At the ML-r²SCAN level, a ZrVGe₂(1 0 0) slab (P2₁/m, #11) shows an adsorption energy of C by r2SCAN of 2.3 eV.
At the ML model of the study of adsorption in HSE06+D4 (starting from r2SCAN+rVV10's structures) level, a TiV₂Ni₆(0 1 1) slab (Immm, #71) shows an adsorption energy of CO by HSE06+D4 of -2.4 eV.